Calculated results with some random noise added

GaAs (gallium arsenide), arsenic on the gallium site (AsGa); approximate HSE06 hybrid DFT; transition level below conduction band (+1/0) 0.38 eV